# Properties predicted by machine learning for materials that may not exist (not simulated directly)

We ran ML-DD-RSH-CAM on the H interstitial in monoclinic SrNb2O6 (remark: further charges may be stable) and found that its donor level (+/0) above Ev is 5.0 eV.